Estimates, from a fitted model

For each compound: ML-estimated direct bandgap [electron volts]; ML-estimated highest phonon frequency [cm⁻¹]; ML-estimated enthalpy of formation ΔH_f [eV/atom]; ML-estimated band-gap energy [eV]; ML-estimated mean atomic volume [Å³]
MnGe3As3 | 0.78 278 -0.13 0.69 20.9
YOI | 4.5 524 -3.02 4.64 24.0